compound, space group, case, theory, remark, result
LuHg₅, "Cmmm, No. 65", -, ML-r2SCAN, -, formation energy -0.2 eV atom⁻¹
Bi(0001)–1L GaTe interface, -, -, ML-r²SCAN+rVV10, -, energy per unit area to separate the interface into unrelaxed slabs 0.2 J m-2
Ag2CdSnSe2S2, Fmm2, Ag vacancy, ML-HSE06, further charges may be stable, E(0/-) - E_VBM 0.0 eV
a-SiO₂/a-HfO₂ (oxide layer: 50% Ge + 50% Sc), -, -, ML-r2SCAN, a learned potential made the glass; this method failed a lab check; the HfO2 is largely crystalline, ΔV_th -0.09 V
C₁₂H₁₂MnN₄O₄, "C2/c, No. 15", -, ML-r²SCAN+rVV10, -, hole effective mass 23 m0
"melt-quenched amorphous B₂O₃–HfO₂–ZrO₂–La₂O₃ (27.5 mol% B₂O₃, 31 mol% HfO₂, 28.2 mol% ZrO₂, 13.4 mol% La₂O₃)", -, -, ML-r²SCAN with HSE06's shift, a learned potential made the glass; this method failed a lab check, predicted band gap energy by the Tauc method 5.6 eV
tetragonal SrCu₂O₂(100)/h-YInO₃(101̄0) stack, -, -, ML-r²SCAN+rVV10 with HSE06 band edges, -, valence band discontinuity ΔE_v (positive if higher in SrCu₂O₂) 1.7 eV
ZrC(100)–1L ZrSe₃ interface, -, -, ML-r²SCAN+rVV10 with HSE06 band edges, this method failed a lab check, n-type Schottky barrier height 0.4 eV